Estimated by a model fitted to DFT

formula; functional; remark; work of separation [J/m²]
Sr (001)/rhenium diboride-type ReB2 (11−20); ML-predicted r2SCAN+rVV10; this method has passed no lab check, and failed one on pairs that react; 2.33
trigonal Ta2C (10-10)/rhombohedral Sr2NBr (0001) interface; ML-predicted r2SCAN+rVV10; this method failed a lab check: work of separation; 0.96
rhombohedral TlSbTe2 (10-14)/cubic PbTe (100) interface; ML-predicted r2SCAN+rVV10; -; 0.72
Sc(0001) on BeO(11−20) (wurtzite structure); ML-predicted r2SCAN+rVV10; this method failed a lab check: a work of adhesion's change between two substrates; 1.27